Estimates, from a fitted model

# ML-estimated fundamental band gap [eV]; ML-estimated θ_D [kelvins]
Sr3Sc2Cr2S2O5, 1.29, 388
Cs<sub>2</sub>SnICl<sub>5</sub>, 3.15, 124
TlSb<sub>3</sub>As<sub>2</sub>Se<sub>8</sub>, 1.12, 173
Zn1.14Cd1.86P2, 0.91, 251
YBS<sub>3</sub>O<sub>12</sub>, 7.64, 394
LiLaAg<sub>3</sub>ClO<sub>3</sub>, 2.14, 253
MoO<sub>0.35</sub>Se<sub>1.65</sub>, 1.50, 256
Ca<sub>5</sub>Tl<sub>3</sub>O<sub>9</sub>F, 2.91, 350
Ru<sub>5</sub>C<sub>2</sub>Br<sub>9</sub>, 1.82, 147
Ba2As2CuO8, 2.88, 298
CuCr<sub>0.9</sub>Ga<sub>0.1</sub>S<sub>2</sub> (I-42d, #122), 1.22, 286
Tl4SnI6, 2.13, 105
LiBi(PSe<sub>3</sub>)<sub>2</sub>, 1.32, 181
V<sub>0.02</sub>Li<sub>2.98</sub>AlP<sub>2</sub>, 2.39, 547
Cl2Te2O9, 3.72, 224
BaFBiS<sub>2</sub> (P4/nmm, #129), 1.11, 211
Ag<sub>4</sub>Se<sub>0.97</sub>Te<sub>0.03</sub>S, 0.68, 149
CsDyCdS<sub>3</sub>, 3.20, 197
Si<sub>2.97</sub>Ge<sub>0.03</sub>N<sub>4</sub>, 5.24, 976
Sb<sub>0.85</sub>Bi<sub>0.15</sub>SBr, 2.02, 161
PrSCl, 2.94, 280
Sr<sub>1.94</sub>Ca<sub>0.06</sub>CuWO<sub>6</sub>, 2.40, 363
Li2ZnPbS4, 2.07, 268
barium zirconium selenide (BaZrSe<sub>3</sub>), 1.08, 223
Ca<sub>2.7</sub>Sr<sub>0.3</sub>Co<sub>2</sub>O<sub>6</sub> (R-3c, #167), 1.50, 422
Ba1.8Ca0.2I2O, 4.33, 140
Er0.8CrB0.2O3 (Pnma), 3.13, 548
Li<sub>5</sub>CsS<sub>12</sub>, 2.47, 272
HgNbOCl<sub>4</sub>, 2.56, 151
RbZnSmS3, 3.16, 232
TeSbS, 0.96, 178
Sm<sub>4</sub>Si<sub>2</sub>Se<sub>3</sub>O<sub>7</sub>, 2.96, 354